We used a machine-learned model to estimate what the named method would give for every value below; these are not calculations or measurements. Some random noise has been added.

At the ML-predicted HSE level, the binding energy (neutral pair from neutral constituents, isolated defects minus complex) for a vacancy of W next to Zn on W's site in 2H-WSe2 (P63/mmc) is 0.5 eV.
Evaluating the trap binding energy (last interstitial only, all species neutral, positive if trapped) for an interstitial aluminum atom trapped by the dopant-decorated vacancy Zn3V in Ge with ML-predicted HSE gives about 3.9 eV.
Within ML-predicted r²SCAN, the segregation energy (negative when the best interface site is more stable than a site inside the semiconductor) for zirconium at an interstitial site at the buried interface of Zr5Te4-covered silicon(110) (remark: an idealized interface) comes to -3.5 eV.
ML-predicted r²SCAN predicts the bulk-to-interface segregation energy for sulfur occupying one Si site at the interface of Sc5Sn3 on silicon(100) (remark: an idealized interface) to be about -3.6 eV.
